Rough figures, taken from calculations and perturbed at random

At the approximate HSE06 level, the 1NN complex of Sc on the Zr sublattice with H at an interstitial site in monoclinic ZrO2 shows a 0/-2 ionization level above the VBM of 4.44 eV.